# Values estimated by a neural network for possibly hypothetical materials

The (1 3 0) facet of ScMg2O6As [Cmcm] was studied in ML-r²SCAN, where its ionization potential (IP) equals 6.38 eV.

The (2 0 -1) facet of MoErO4Cl [C2/m] was studied in ML-r²SCAN (remark: 4f levels left out), where its ionization potential (IP) equals 8.30 eV.

The (111) surface of TaRuSb [F-43m] was studied in ML-r²SCAN, where its ionization potential (IP) equals 4.36 eV.

The (1 1 0) facet of Sr4GeTe2 [Pbam] was studied in ML-r2SCAN+rVV10, where its ionization potential (IP) equals 2.85 eV.

Within ML-r2SCAN+rVV10, the (100) surface of B2O3 [I-43d] is found to have an ionization potential (IP) of 8.57 eV.

The (1 0 -1) facet of Y3RuP4O16 [P1] was studied in ML-r2SCAN+U, where its ionization potential (IP) equals 5.96 eV.

The (1 1 -2) facet of LiSiSn2I3Br4 [C2/m] was studied in ML-r2SCAN+rVV10, where its ionization potential (IP) equals 5.83 eV.

The (100) surface of MnPbI4 [C2/m] was studied in ML-r2SCAN+rVV10, where its ionization potential (IP) equals 6.24 eV.

The (10-10) surface of BaAl12O19 [P63/mmc] was studied in ML-r2SCAN+rVV10, where its ionization potential (IP) equals 5.69 eV.

The (001) surface of Sr3CaTi4O12 [Pm] was studied in ML-r²SCAN, where its ionization potential (IP) equals 5.45 eV.

Within ML-r²SCAN, the (1 1 0) facet of manganese disulfide (MnS2) [Pbcn] is found to have an ionization potential (IP) of 5.73 eV.

The (0001) facet of ordered Mg0.5Hg0.5S [R-3m] was studied in ML-r2SCAN+rVV10, where its ionization potential (IP) equals 6.24 eV.